Estimated by a model fitted to DFT

ML-r2SCAN+rVV10 run on SiO2(101) (I-42d) with a MnTiO3(0001) overlayer finished: work of separation per unit area = 2.1 J m-2
ML-r2SCAN+rVV10 run on Cmcm HfGe2(001) on Fm-3m ZrO2(111) (remark: this method failed a lab check: work of separation) finished: work of separation per unit area = 1.2 J m-2
ML-r2SCAN+rVV10 run on Y3TaO7(110) with a NiSi2(111) overlayer (remark: this method failed a lab check: work of separation) finished: work of separation per unit area = 2.4 J m-2
ML-r2SCAN+rVV10 run on ZrPtGe(001) with a NiAl(111) overlayer finished: work of separation per unit area = 4.4 J m-2
ML-r2SCAN+rVV10 run on NdSF(001) with an AlP(110) overlayer finished: work of separation per unit area = 0.7 J m-2
ML-r2SCAN+rVV10 run on I4/mmm Sr4P2O(101) on Fm-3m NaBr(100) finished: work of separation per unit area = 0.5 J m-2
ML-r2SCAN+rVV10 run on TaN(10-11) (P-6m2) with a Ta(110) overlayer finished: work of separation per unit area = 4.9 J m-2
ML-r2SCAN+rVV10 run on TiGe2(111) with a PmPo(100) overlayer finished: work of separation per unit area = 1.2 J m-2